| crystal | space group | functional | result |
|---|---|---|---|
| LaCa3As3 | P213 | ML-r²SCAN+rVV10 | gap slope with pressure -33 meV/GPa |
| MgYBa2Te4 | P2/m | ML-r²SCAN+rVV10 | absorption of a small sphere in water (400 to 700 nm) 2.67 μm²/μm³ |